Surrogate-model predictions for known or invented materials (not first-principles results)

ML-DD-RSH-CAM run on tetragonal In2CuPS2 (I-4m2), oxygen on the sulfur site (OS) (remark: further charges may be stable) finished: trap level Et − Ev (0/−) = 1.64 eV
ML-HSE run on chalcopyrite BeGeAs2, sulfur on the arsenic site (SAs) (remark: further charges may be stable) finished: trap level Et − Ev (0/−) = 1.16 eV